{"compound": "(11-1) monoclinic double perovskite CrSr2SbO6 surface", "space_group": "C2/m", "method": "ML-r2SCAN+U+rVV10", "estimated electronic band gap of the surface [eV]": 1.52}